Estimated by a model fitted to DFT

ordered Hf$_{0.5}$Zr$_{0.5}$O$_2$ (space group Pc), complex of a Lu dopant on a Hf site and a Si dopant on a Hf site, an ordered alloy by surrogate HSE06 hybrid DFT → association energy (Lu$_\text{Hf}$′ + Si$_\text{Hf}^{•}$ -> (Lu$_\text{Hf}$-Si$_\text{Hf}$)$^{×}$, energy released on pairing) 0.34 eV
2H-MoS2 (space group P63/mmc), Se on S's site next to Zr on Mo's site by ML-estimated HSE06 hybrid DFT → association energy (neutral pair from neutral constituents, energy released on pairing) -0.06 eV
zincblende CdTe (space group F-43m), complex of an I dopant on a Te site and an interstitial Be atom by ML-HSE06 hybrid DFT → association energy (neutral pair from neutral constituents, energy released on pairing) 0.27 eV
InGaZnO$_4$ (space group P2/m), complex of a Sr dopant on an In site and a Zr dopant on an In site, an ordered alloy by ML-estimated HSE06 hybrid DFT → association energy (Sr$_\text{In}^{×}$ + Zr$_\text{In}^{•}$ -> (Sr$_\text{In}$-Zr$_\text{In}$)$^{•}$, energy released on pairing) 0.22 eV
orthorhombic YF$_3$ (space group Pnma), interstitial B (B$_\text{i}$) diffusion, charge state -1 by ML-estimated r2SCAN meta-GGA → migration barrier 1.12 eV
α-Al2O3 (space group R-3c), Fe on Al's site next to a vacancy of O by ML-estimated HSE06 hybrid DFT (remark: shallow levels aren't counted) → ε(2-/3-) − E$_v$ 7.82 eV
wurtzite GaN (space group P6$_3$mc), complex of a C dopant on a Ga site and a Sr dopant on a Ga site by ML-estimated HSE06 hybrid DFT → association energy (E$_F$ = E$_v$ + E$_g$/2, energy released on pairing) 1.35 eV
wurtzite BeO (space group P6$_3$mc), interstitial Sc (Sc$_\text{i}$) diffusion, charge state +3 by surrogate r2SCAN meta-GGA → migration barrier 1.89 eV
HfO2 (space group Pca21), I on O's site next to Li on Hf's site by estimated HSE06 hybrid DFT → association energy (n-type limit, E$_F$ = E$_c$, energy released on pairing) 0.98 eV
wurtzite AlN (space group P6$_3$mc), interstitial Ge (Ge$_\text{i}$) diffusion, charge state -2 by ML-predicted r2SCAN meta-GGA → migration barrier 1.66 eV
β-Ga$_2$O$_3$, complex of a Hf dopant on a Ga site and a Sr dopant on a Ga site by ML-predicted HSE06 hybrid DFT → association energy (Hf$_\text{Ga}^{•}$ + Sr$_\text{Ga}^{×}$ -> (Hf$_\text{Ga}$-Sr$_\text{Ga}$)$^{•}$, energy released on pairing) 0.23 eV
diamond cubic Si (space group Fd-3m), Te on Si's site next to interstitial Be by ML-HSE06 hybrid DFT (remark: shallow levels aren't counted) → ε(2+/1+) − E$_v$ 0.81 eV
bixbyite In$_2$O$_3$, complex of a S dopant on an O site and a Zn dopant on an In site by ML-HSE06 hybrid DFT → association energy (S$_\text{O}^{••}$ + Zn$_\text{In}$′ -> (S$_\text{O}$-Zn$_\text{In}$)$^{•}$, energy released on pairing) 1.71 eV
zincite (ZnO), complex of a Zn-on-O antisite defect and an interstitial Mn atom by ML-estimated HSE06 hybrid DFT → association energy (Zn$_\text{O}^{×}$ + Mn$_\text{i}^{•}$ -> (Zn$_\text{O}$-Mn$_\text{i}$)$^{•}$, energy released on pairing) 1.38 eV
cubic BAs (space group F-43m), complex of an Y dopant on a B site and an interstitial C atom by ML-HSE06 hybrid DFT → association energy (Y$_\text{B}^{×}$ + C$_\text{i}^{••}$ -> (Y$_\text{B}$-C$_\text{i}$)$^{••}$, energy released on pairing) 0.66 eV
cubic ZnS, complex of an O dopant on a S site and a P dopant on a Zn site by ML-predicted HSE06 hybrid DFT (remark: shallow levels aren't counted) → E$_c$ − ε(0/1-) 1.06 eV
4H-SiC, complex of an interstitial H atom and an interstitial K atom by surrogate HSE06 hybrid DFT → association energy (neutral pair from neutral constituents, energy released on pairing) 2.83 eV
hexagonal BN, complex of a Si dopant on a B site and an interstitial Li atom by surrogate HSE06 hybrid DFT → association energy (Si$_\text{B}$′ + Li$_\text{i}^{•}$ -> (Si$_\text{B}$-Li$_\text{i}$)$^{×}$, energy released on pairing) 2.17 eV
Ge-I, complex of a Pt substitutional and a Sb substitutional by ML-predicted HSE06 hybrid DFT → association energy (Pt$_\text{Ge}$′ + Sb$_\text{Ge}^{•}$ -> (Pt$_\text{Ge}$-Sb$_\text{Ge}$)$^{×}$, energy released on pairing) 0.47 eV
ordered zincblende Si$_{0.5}$Ge$_{0.5}$ (space group F-43m), interstitial Zr (Zr$_\text{i}$) diffusion, charge state +2 by estimated r2SCAN meta-GGA → migration barrier 1.97 eV
rutile SnO$_2$ (space group P4$_2$/mnm), interstitial Sb (Sb$_\text{i}$) diffusion, charge state -1 by surrogate r2SCAN meta-GGA → migration barrier 0.73 eV
cubic diamond (C), complex of a P substitutional and an interstitial Ni atom by surrogate HSE06 hybrid DFT (remark: shallow levels aren't counted) → ε(0/1-) − E$_v$ 4.42 eV
hafnon (HfSiO$_4$), complex of a La dopant on a Hf site and a W dopant on a Hf site by ML-HSE06 hybrid DFT (remark: shallow levels aren't counted) → E$_c$ − ε(1+/0) 4.01 eV
rutile GeO$_2$, complex of a Se dopant on an O site and an Y dopant on a Ge site by ML-predicted HSE06 hybrid DFT → association energy (neutral pair from neutral constituents, energy released on pairing) 1.06 eV